Machine-learning estimates, not calculations

quartz (silica) [P3221], F dopant on an O site adjacent to an I dopant on an O site; estimated HSE06 hybrid DFT (remark: shallow levels aren't counted); transition level (0/+2) above E_v: 3.83 eV
ZnSe [F-43m], Au migration by the interstitial mechanism, zinc-blende, charge +1; surrogate r2SCAN meta-GGA; migration barrier: 0.42 eV
4H-silicon carbide, In dopant on a C site adjacent to interstitial Na; ML-estimated HSE06 hybrid DFT; E_bind (Fermi level in the middle of the gap, positive means attraction): 0.9 eV
gallium arsenide, K dopant on a Ga site adjacent to a Sn dopant on a Ga site; surrogate HSE06 hybrid DFT; E_bind (K_{Ga}[-1] + Sn_{Ga}[+1] ⇌ (K_{Ga}-Sn_{Ga})[0], positive means attraction): 0.35 eV
zircon (ZrSiO4), Mn dopant on a Zr site adjacent to interstitial F; estimated HSE06 hybrid DFT (remark: shallow levels aren't counted); triple acceptor level (-3/-2) above E_v: 4.34 eV
CuAu-I ordered InGaAs2 [P-4m2], Ge on In's site next to Si on Ga's site, an ordered alloy; ML-predicted HSE06 hybrid DFT; E_bind (Fermi level at the valence band maximum, positive means attraction): -0.31 eV
HfZrO4 [Pc], Al on Zr's site next to W on Hf's site, an ordered alloy; estimated HSE06 hybrid DFT; E_bind (Al_{Zr}[-1] + W_{Hf}[+1] ⇌ (Al_{Zr}-W_{Hf})[0], positive means attraction): 0.39 eV
bixbyite yttrium oxide, migration of the Hf interstitial, charge state +2; ML-estimated r2SCAN meta-GGA; migration barrier: 2.1 eV
gallium antimonide, interstitial Sb adjacent to interstitial vanadium; surrogate HSE06 hybrid DFT (remark: shallow levels aren't counted); double donor level (+1/+2) above E_v: 0.1 eV
aluminum arsenide, C dopant on an As site adjacent to interstitial Cr; ML-estimated HSE06 hybrid DFT (remark: shallow levels aren't counted); acceptor level (-1/0) below E_c: 0.2 eV
cubic BAs [F-43m], vacancy of As next to interstitial Fe; ML-HSE06 hybrid DFT; E_bind (V_{As}[0] + Fe_{i}[0] ⇌ (V_{As}-Fe_{i})[0], positive means attraction): 2.65 eV
zinc blende Si0.5Ge0.5 [F-43m], interstitial Na adjacent to interstitial vanadium, an ordered alloy; estimated HSE06 hybrid DFT; E_bind (neutral pair from neutral constituents, positive means attraction): 0.48 eV
theta-alumina [C2/m], Ge dopant on an Al site adjacent to interstitial C; estimated HSE06 hybrid DFT (remark: shallow levels aren't counted); double donor level (+1/+2) above E_v: 2.35 eV
monoclinic hafnium oxide [P21/c], Se dopant on an O site adjacent to an O vacancy; ML-predicted HSE06 hybrid DFT; E_bind (Se_{O}[+2] + V_{O}[+2] ⇌ (Se_{O}-V_{O})[+4], positive means attraction): 0.47 eV
zinc telluride, migration of the S interstitial, charge state -2; estimated HSE06 hybrid DFT; migration barrier: 1.21 eV
rhombohedral lithium tantalate, migration of the Re interstitial, charge state +1; estimated r2SCAN meta-GGA; migration barrier: 1.79 eV
gallium nitride, diffusion of the P_{Ga}-V_{Ga} complex, charge state -3; ML-predicted HSE06 hybrid DFT; migration barrier: 3.14 eV
wurtzite beryllium oxide [P63mc], F dopant on an O site adjacent to a Zr dopant on a Be site; ML-predicted HSE06 hybrid DFT (remark: shallow levels aren't counted); transition level (+1/+3) above E_v: 4.87 eV
C [Fd-3m], B on C's site next to Si on C's site; ML-estimated HSE06 hybrid DFT; E_bind (B_{C}[-1] + Si_{C}[0] + 2 h⁺ ⇌ (B_{C}-Si_{C})[+1], positive means attraction): 0.58 eV
magnesium oxide, Ti dopant on a Mg site adjacent to interstitial N; ML-estimated HSE06 hybrid DFT; E_bind (Ti_{Mg}[+2] + N_{i}[+1] ⇌ (Ti_{Mg}-N_{i})[+3], positive means attraction): -0.66 eV
β-silicon nitride [P63/m], Se dopant on a N site adjacent to a Zr dopant on a Si site; surrogate HSE06 hybrid DFT; E_bind (Se_{N}[-1] + Zr_{Si}[-2] ⇌ (Se_{N}-Zr_{Si})[-3], positive means attraction): 0.19 eV
β-gallium oxide, Se dopant on an O site adjacent to a Sn dopant on a Ga site; ML-estimated HSE06 hybrid DFT; E_bind (Se_{O}[0] + Sn_{Ga}[+1] ⇌ (Se_{O}-Sn_{Ga})[+1], positive means attraction): -0.17 eV
rhombohedral LaAlO3 [R-3c], Re on Al's site next to interstitial Cl; ML-HSE06 hybrid DFT; E_bind (neutral pair from neutral constituents, positive means attraction): 1.75 eV
2H-tungsten disulfide [P63/mmc], interstitial Be adjacent to interstitial C; surrogate HSE06 hybrid DFT; E_bind (neutral pair from neutral constituents, positive means attraction): 2.62 eV